Estimated by a model fitted to DFT

baddeleyite-type HfO2, complex of P replacing O and an O self-interstitial (P_O–O_i) by ML-HSE06 (remark: shallow levels aren't counted) → charge-state transition level (+3/+1) referenced to the VBM 2.67 eV
4H-SiC, complex of N replacing Si and O replacing Si (NSi–OSi) by estimated HSE06 → Eb (positive if bound) for EF at the VBM 0.14 eV
theta-Al2O3, complex of Na replacing Al and an interstitial C atom (Na_Al–C_i) by surrogate HSE06 → Eb (positive if bound) for Na_Al⁰ + C_i⁺³ → (Na_Al–C_i)⁺³ 1.93 eV